Predictions of a model fitted to DFT for materials that may not exist (not simulated directly).

We ran ML-r²SCAN on a neutral vacancy on the magnesium sublattice (V_Mg) in Ac2Mg2S5 (R3m, rhombohedral) (Mg-rich) and found that its ΔEf is 4.91 eV.
We ran ML-r²SCAN on a neutral vacancy on the tantalum sublattice (V_Ta) in Ta2Mg4O9 (P1, triclinic) (Ta-rich) and found that its ΔEf is 15.94 eV.
We ran ML-r²SCAN on a neutral vacancy on the hydrogen sublattice (V_H) in C5H5CuIN3O (C2/c, monoclinic) (H-rich) and found that its ΔEf is 1.71 eV.
When a neutral vacancy on the barium sublattice (v_Ba) in VBa2O4 (P21/c, monoclinic) (Ba-rich) is calculated with ML-r2SCAN+U, the ΔEf is 3.07 eV.